Estimates, from a fitted model

ML-estimated static permittivity
Al0.06In1.94VO5, 20.5
Sr3YF9, 7.9
ErZrBiTe5, 46.7
Sr4BiB3O10, 14.5
CsSbCl6, 6.0
Ba2HoNbO6 (P21/c, #14), 38.3
Na3Ta3H2O10, 25.8
Sr2MgSn2O7, 15.2
Rb3As2Hg2F17, 6.4
KClO2.91N0.09 (P21/m, #11), 4.88
Dy2Y3I15, 6.9
Cu2PtS3, 13.5
Mg3(GaO3)2, 9.5
Sr4PrB3O10, 11.1
Lu0.98Sc0.02F3, 10.0
TeBr4, 8.7
Tm2ZrS5, 23.4
MgSn(SiO3)3, 6.4
Fe2PBr0.2Cl0.8O4, 7.5
Ba2PN2.85O0.15, 16.7
LuScO3, 24.1
SiTePbO6, 19.9
SbRhF6, 9.0
Sr5Sb4O15, 15.6
PrAlSeO6 (P-31c, #163), 12.0
Ba4Li3N3Cl6O10, 6.8
Na3NiPAlO7, 7.3
ZrTe3S8, 24.5
La2MgHfO6, 24.9
MgCd4S5 (I-4m2, #119), 8.2
BiGaSe3 (R3c), 28.2
CaTa4Bi2O14, 76